{"compound": "cubic MgRhIrIn", "space_group": "F-43m", "method": "ML-r2SCAN", "B0 [GPa]": 172}
{"compound": "monoclinic Cd2Ge2AsP3", "space_group": "C2", "system": "Cl at an interstitial site (Cl_i)", "method": "an ML model of the study of a defect (r²SCAN, against HSE06's band edges)", "remark": "further charges may be stable", "defect formation energy at mid-gap under the most favorable growth conditions [eV]": 3.1}
{"compound": "amorphous H43Si37B17C3 at 2.080 g/cm³", "method": "ML-r²SCAN+rVV10", "remark": "a learned potential made the glass", "energy of formation ΔEf [eV atom⁻¹]": 0.2}
{"compound": "tetragonal La3RuN5", "space_group": "P4/ncc", "system": "neutral N-site vacancy (VN), N-rich", "method": "ML-r2SCAN", "defect formation enthalpy ΔHf [eV]": 0.3}
{"compound": "Pm-3m KMgH3(110) on I-42d AgInS2(110)", "method": "ML-r²SCAN+rVV10 with HSE06 band edges", "barrier height for holes going from KMgH3 to AgInS2 [eV]": -1.0}
{"compound": "melt-quenched amorphous Se0.59Ge0.35Si0.06", "method": "ML-HSE06", "remark": "a learned potential made the glass", "estimated bandgap energy with band tails omitted [eV]": 2.1}
{"compound": "cubic NaRh2Sb", "space_group": "Fm-3m", "system": "(331) face", "method": "ML-r²SCAN+rVV10", "surface energy σ [J m-2]": 1.1}
{"compound": "Ag(111) in contact with NaF(001)", "method": "ML-r²SCAN+rVV10 with HSE06 band edges", "n-type Schottky barrier [eV]": 4.2}